a (001)-oriented Pd5Pb3 surface (No. 59) was studied in ML-r2SCAN meta-GGA, where its E_vac − EF equals 4.24 eV.
Within ML-r2SCAN with HSE06's shift, HfO2-WO3 glass (49 mol% WO3, balance HfO2) (remark: a learned potential made the glass; this method failed a lab check) is found to have a predicted optical band gap (Tauc) of 4.19 eV.
Within ML-r2SCAN meta-GGA, TbRh2Pt (No. 225) is found to have a modulus of elasticity in shear of 64 GPa.
Within ML-r2SCAN meta-GGA, LuAgS2 (No. 25) is found to have a me* of 0.49 m_e.
Nb2Ni3Se8 (No. 55) was studied in ML-r2SCAN meta-GGA (remark: without LO-TO splitting), where its highest phonon wavenumber at q = 0 (without LO–TO splitting) equals 313 1/cm.
Within ML-r2SCAN+rVV10 with HSE06 band edges, monolayer PbI2 on Ru(10-10) (remark: this method failed a lab check) is found to have a barrier height ΦBn of 0.20 eV.
Within ML-r2SCAN meta-GGA, Li2SnP6O18 (No. 1) is found to have a me* of 1.03 m_e.
Within ML-r2SCAN+rVV10, the Au (110)/FeSi (100) interface (remark: this method failed a lab check) is found to have a work per unit area to separate the interface into two free surfaces of 2.82 J m⁻².
I41/amd GdVO4(110) on Fm-3m SrO(100) was studied in ML-r2SCAN+rVV10 with HSE06 band edges (remark: 4f levels left out), where its VBO (GdVO4 relative to SrO) equals -2.42 eV.
The Li(Sr) defect in BaSr2F6 (No. 139) was studied in ML-HSE06 hybrid DFT (remark: further charges may be stable), where its E(0/-1) - E_VBM equals 1.38 eV.
Within ML-r2SCAN+rVV10 with HSE06 band edges, the LaLuO3 (100)/RbLaO2 (0001) heterojunction is found to have a VBO (LaLuO3 relative to RbLaO2) of -3.55 eV.
Within ML-r2SCAN meta-GGA, Mo3Si on GaP(001) is found to have an interfacial energy of 1.27 J m⁻².
Within an ML model of a dielectric-dependent hybrid + SOC, the SrxPb1−xHfO3 (x = 0.5)–LaAlxIn1−xO3 (x = 0.5) heterointerface grown on PbSnO3(001) (remark: this method failed a lab check) is found to have a CBO (LaAl0.5In0.5O3 relative to Sr0.5Pb0.5HfO3) of 1.07 eV.
Within ML-r2SCAN meta-GGA, crystalline Ni3Zr deposited on a-ZrO2 (remark: a learned potential made the glass) is found to have an unrelaxed work of adhesion of 3.52 J m⁻².
Within ML-r2SCAN+rVV10, Li2Nb5C3 (R-3m) is found to have a modulus of elasticity in shear of 48.7 GPa.
Within ML-HSE06 hybrid DFT, In2SiO5 (Pbcm) is found to have an electronic contribution to the dielectric constant of 3.31.
Mg3GeN3 (No. 148) was studied in ML-r2SCAN meta-GGA (remark: without LO-TO splitting), where its highest phonon wavenumber at q = 0 (without LO–TO splitting) equals 713 1/cm.
Within ML-r2SCAN meta-GGA, LaSnF5 (No. 15) is found to have a bulk modulus B of 43.7 GPa.
ordered CuSe0.5S1.5 (No. 6) was studied in ML-DFT (PBEsol), where its bulk modulus B equals 87 GPa.
The (10-11) surface of BaY2Ni9 (R-3m) was studied in ML-r2SCAN meta-GGA, where its E_vac − EF equals 2.66 eV.
Within ML-r2SCAN meta-GGA, In2Ga2SbP3 (No. 5) is found to have a modulus of elasticity in shear of 39.4 GPa.
Si0.41Sr0.41Al0.18OxNy glass (N/(N+O) = 0.09) was studied in ML-HSE06 hybrid DFT (remark: a learned potential made the glass), where its predicted band gap (tail states included) equals 4.49 eV.
TiN(001) on V2O5(001) (shcherbinaite structure) was studied in ML-r2SCAN+rVV10 with HSE06 band edges, where its barrier height ΦBn equals 0.44 eV.
MgCo2Se4 (Fd-3m) was studied in ML-r2SCAN meta-GGA (remark: without LO-TO splitting), where its highest phonon wavenumber at q = 0 (without LO–TO splitting) equals 324 1/cm.
Within ML-r2SCAN+rVV10, As50Sb30Se15Te5 glass (remark: a learned potential made the glass) is found to have a formation energy E_f of 0.06 eV/atom.
a (100)-oriented Zr5Te8 surface (No. 8) was studied in ML-r2SCAN+D4, where its surface energy per unit area equals 0.35 J m⁻².
Ag3Nb deposited on a-HfO2 was studied in ML-r2SCAN meta-GGA (remark: a learned potential made the glass; this method failed a lab check), where its EWF equals 3.95 eV.
P-6m2 WN(0001) on I-42d CaGeN2(110), fit 2 was studied in ML-r2SCAN+rVV10 with HSE06 band edges (remark: this method failed a lab check), where its barrier height ΦBn equals 1.72 eV.
a (100)-oriented ZrSnS3 surface (No. 14) was studied in ML-r2SCAN meta-GGA, where its ionization potential equals 5.35 eV.
Within ML-r2SCAN+U+rVV10, TlPbHgCl6 (P1) is found to have a me* of 5.5 m_e.
Zr3GaSi2N7 (No. 15) was studied in ML-r2SCAN meta-GGA, where its ΔEf equals -1.37 eV/atom.
ScV deposited on a-ZrO2 was studied in ML-r2SCAN meta-GGA (remark: a learned potential made the glass; this method failed a lab check), where its EWF equals 3.60 eV.